Rough figures, taken from calculations and perturbed at random

When Br_i(+1) in HfO2 (P21/c) (monoclinic) is calculated with approximate r2SCAN, the long-range migration barrier (within the (1 0 0) plane) is 1.78 eV.